Estimates, from a fitted model

For each compound: ML-estimated lattice thermal conductivity [W m⁻¹ K⁻¹]; ML-estimated highest phonon frequency [cm⁻¹]; ML-estimated Debye temperature [K]
In$_2$TeOs is 1.73 204 180
Yb$_{2.25}$Sm$_{0.75}$Se$_4$ is 1.80 192 210
YCuSe2 is 1.40 216 230
Cd$_6$CrCa$_3$SbAs$_6$ is 1.10 248 220
Yb$_{0.94}$Fe$_{3.88}$Ru$_{0.12}$Sb$_{12.07}$ is 1.20 262 290
La$_{0.91}$Mn$_{0.11}$Co$_{3.89}$Sb$_{11.97}$ is 2.10 252 300
Si2Se0.95O0.05Te3 is 1.89 524 140
Ni$_2$EuSi$_2$ is 8.0 353 330
LuCuTe2 is 1.22 169 190
Na$_2$PSe$_2$ is 0.84 417 220
FePSe is 19.8 457 580
Ba$_{0.99}$Mg$_{0.01}$O is 2.25 164 290
SnNiNb is 4.88 250 320
Al$_2$Cs$_3$As$_3$ is 1.12 400 150
Sb$_2$Te$_{2.84}$Se$_{0.16}$ is 0.86 166 170
Bi$_2$Mg$_2$Sr is 4.03 223 230